These calculated values have been blurred a little, so none is exact

crystal & symmetry & case & functional & remark & binding energy of the +1 complex [eV] \\
\hline
quartz (SiO2) & P3221 & F_O substitutional defect in the first coordination shell of N occupying one O site & approximate HSE06 & F_O–N_O(+1) has rearranged away from the named sites & 0.55 \\